Estimates, from a fitted model

For each compound: ML-estimated bulk modulus [GPa]; ML-estimated shear modulus μ [GPa]; ML-estimated enthalpy of formation [eV/atom]
Nb0.068Al0.88V0.012Ni3.04: 180 80 -0.39
HTi: 120 66 -0.39
Rh2.57Ni0.43P: 230 78 -0.59
BrCdHHfI4: 14 7.4 -0.87
BaCe0.72Yb0.28O2.925: 110 52 -3.51
Dy0.9Pr0.1: 40 22 -0.06
ScSbO3: 59 33 -2.67
Cd3Ge4H2O12: 100 38 -1.68
CoGeB3TeS3: 63 41 -0.34
MoNi3O6: 160 67 -1.56
Se2TlV: 48 22 -0.68
Bi2Ru: 90 40 0.08
CaK2O6Si2: 71 39 -3.03
HfCl3: 17 11 -1.96
Fe2HoSe4: 46 22 -0.98
rubidium hexafluorostannate (C2/c): 24 13 -2.97
AgSO3: 36 12 -1.09
Ti0.22V0.78: 150 38 -0.05
Co2Tl3: 79 28 0.25
Co0.25Zn0.75O: 150 49 -1.66
C2Fe2Sm: 140 80 -0.30
Ir5Y: 240 100 -0.27
SrCe0.97Co0.03O2.925: 110 55 -3.50
Mg0.33Ni0.67Fe2O4: 180 64 -1.78
Mn0.98Pt0.02: 130 73 -0.07
SSb: 27 16 -0.27
Ce5ClSn3 (P63/mcm): 58 29 -1.11
CoNiTa: 230 100 -0.26
C3Cl3La7O19Pt4: 90 35 -2.51
AlCrFeOs: 220 110 -0.22
KCaF3: 50 28 -3.74
H3LiNi: 73 49 -0.25